# Properties predicted by machine learning for known or invented materials

When P-62m TaN(11-20) on I4/mcm BaTe2(100) is calculated with ML-r2SCAN+rVV10 with HSE06 band edges (remark: this method failed a lab check), the Schottky barrier to the conduction band is 1.16 eV. When Sn15Cu10ZnS36 (P3) is calculated with ML-r2SCAN meta-GGA, the valence-band hole effective mass is 1.87 mₑ. When PdCu2SiTe4 (I-42m) is calculated with ML-HSE06 hybrid DFT, the estimated band gap is 0.00 eV. When a pair of As_Zn and Zn_As antisite defects in Sn4Zn21Te7As15 (P-3m1) (charge: 0) is calculated with ML-r2SCAN meta-GGA, the defect formation energy E_form of a closely spaced antisite pair is 1.65 eV. We ran ML-r2SCAN meta-GGA on the (110) surface of Zr3HfSi5P (Cmcm) and found that its surface energy σ is 1.76 J/m^2. We ran ML-r2SCAN meta-GGA on amorphous Al2O3 with a crystalline Nb3Pt overlayer (remark: a learned potential made the glass) and found that its unrelaxed W_sep is 3.03 J/m^2. We ran ML-r2SCAN meta-GGA on Cd2CaS3 (Cc) and found that its r2SCAN-BTE orientationally averaged lattice thermal conductivity at 300 K in the isotopically pure limit is 2.60 W/m-K. When Nb2CS2 in bilayer form is calculated with ML-r2SCAN+rVV10 (remark: this method failed a lab check), the interfacial work of separation is 0.384 J/m^2. We ran ML-r2SCAN+rVV10 on a learned potential's paths on Te diffusion via vacancies in GeSc2Te4 (R-3m) (ion charge: -2, path: the easiest) and found that its migration energy ΔEm is 1.39 eV. When Ca3CrO4 (Pm-3m) is calculated with ML-r2SCAN meta-GGA, the estimated band gap is 0.00 eV. We ran ML-r2SCAN meta-GGA on C16H20N2 (I4/m) and found that its total (electronic + ionic) dielectric constant is 3.62. We ran ML-r2SCAN meta-GGA on a dilute Ca solute in La (I4/mmm) and found that its solution energy referenced to the solute's elemental chemical potential is 0.20 eV. We ran ML-r2SCAN meta-GGA on amorphous Al2O3 with an AlPb overlayer, interfacial oxygen 7 nm⁻² (remark: a learned potential made the glass; this method failed a lab check) and found that its EWF is 4.25 eV. When Ti2HfB2C2 (R-3m) is calculated with ML-r2SCAN meta-GGA, the bulk modulus K is 253 GPa. When amorphous W–Si–La–O (19.1 at.% W, 4.4 at.% Si, 4.1 at.% La and 72.3 at.% O) is calculated with ML-r2SCAN+rVV10 (remark: a learned potential made the glass), the ΔEf is -2.54 eV/atom. We ran ML-r2SCAN+rVV10 on In2TlRbOSe3 (P2_1) and found that its ΔEf is -1.02 eV/atom. When a pair of Gd_Sc and Sc_Gd antisite defects in Sc2Gd (Fd-3m) (charge: 0) is calculated with ML-r2SCAN meta-GGA, the defect formation energy E_form of a closely spaced antisite pair is 0.32 eV. We ran ML-r2SCAN with HSE06 band edges on CaMg2 deposited on InP(110) (remark: this method failed a lab check) and found that its Schottky barrier to the conduction band is 0.03 eV. When Hg3SeS2 (Cmc21) is calculated with ML-r2SCAN+rVV10, the estimated band gap is 0.00 eV. We ran ML-DFT (PBEsol) on the (021) surface of SnZr3C (Cmcm) and found that its surface energy σ is 1.94 J/m^2. We ran ML-HSE06 hybrid DFT on Ni2K3F7 (Cmc2_1) and found that its estimated band gap is 6.25 eV. When TiScN2 (I4_1/amd) is calculated with ML-r2SCAN, quasi-harmonic to first order, the mean linear thermal expansion coefficient at 300 K from r2SCAN is 7.4 ppm/K. We ran ML-r2SCAN meta-GGA on ZnCo3V2 (P4/mmm) and found that its Drude plasma energy ħΩ_p is 3.14 eV. We ran ML-r2SCAN+rVV10 on Sr2Si5N8 (Cc) and found that its ΔEf is -1.45 eV/atom. When amorphous AsSbSe (atomic ratio As:Sb:Se = 38:39:23) is calculated with ML-r2SCAN+D3 (remark: a learned potential made the glass), the estimated energy gap excluding band tails is 1.15 eV. When the InxAl1−xN (x = 0.25)–AlxGa1−xN (x = 0.75) heterointerface, pseudomorphic on AlN(0001) is calculated with ML-HSE06 + spin-orbit coupling (remark: this method failed a lab check), the conduction band offset ΔEc (positive if lower in In0.25Al0.75N) is 1.05 eV. When the (0001) surface of Zr5Sn3B (P63/mcm) is calculated with ML-r2SCAN meta-GGA, the vacuum work function is 3.35 eV. When the Mg0.375Cd0.125Zn0.5O–AlxGa1−xN (x = 0.75) heterointerface, pseudomorphic on ZnO(0001) is calculated with ML-HSE06 + spin-orbit coupling (remark: this method failed a lab check), the valence band offset ΔEv (positive if lower in Al0.75Ga0.25N) is 0.10 eV. When the (101) surface of AlRu4Co (P4/mmm) is calculated with ML-r2SCAN meta-GGA, the surface energy σ is 2.60 J/m^2. We ran ML-r2SCAN meta-GGA on amorphous HfSiO4 with a crystalline Mo3HfN4 overlayer, interfacial oxygen 7 nm⁻² (remark: a learned potential made the glass) and found that its unrelaxed W_sep is 2.43 J/m^2. We ran ML-r2SCAN meta-GGA on the (0001) surface of SnCdO3 (R-3) and found that its ionization potential is 6.37 eV. When Ba4Cr3O10 (I4/mmm) is calculated with ML-r2SCAN meta-GGA, the estimated band gap is 0.00 eV.